These calculated values have been blurred a little, so none is exact

When the B_C-O_C pair in 4H-SiC is calculated with approximate HSE06, the binding energy for all-neutral constituents is 2.25 eV.

When a nearest-neighbor pair of a hydrogen atom at an interstitial site and a hydrogen interstitial in HfZrO4 (Pc) (an ordered alloy) is calculated with approximate HSE06, the complex binding energy, H_i(-1) + H_i(-1) → H_i–H_i(-2) is 0.6 eV.

When the V_Ga defect next to the Ca-on-Ga substitution in β-Ga2O3 is calculated with approximate HSE06 (remark: Ca_Ga–v_Ga(-4) may not be converged; Ca_Ga–v_Ga can rearrange into a lower defect; v_Ga can rearrange into a lower defect), the fixed-charge binding energy for Ca_Ga(-1) + v_Ga(-3) → Ca_Ga–v_Ga(-4) is -0.36 eV.

When a complex of cadmium substituting for gallium and sulfur substituting for nitrogen in alpha-GaN is calculated with approximate HSE06, the binding energy of the complex formed via Cd_Ga(-1) + S_N(+1) → Cd_Ga–S_N(0) is 0.77 eV.

When the N_O substitutional defect adjacent to substitutional Sn on the Hf site in monoclinic HfO2 is calculated with approximate HSE06, the binding energy for all-neutral constituents is 0.66 eV.

We ran approximate HSE06 on the As_Ga-Be_Ga pair in zinc-blende GaAs (F-43m) and found that its binding energy (attraction positive) for As_Ga(+2) + Be_Ga(-1) → As_Ga–Be_Ga(+1) is 0.99 eV.

We ran approximate HSE06 on Hf substituting for Al adjacent to a vacant O site in theta-Al2O3 and found that its binding energy (positive if they attract) (Hf_Al(0) + v_O(0) → Hf_Al–v_O(0)) is 1.05 eV.

When N substituting for Si paired with Ge substituting for Si at nearest-neighbour distance in silicon is calculated with approximate HSE06, the pair binding energy at total charge +1 is -0.36 eV.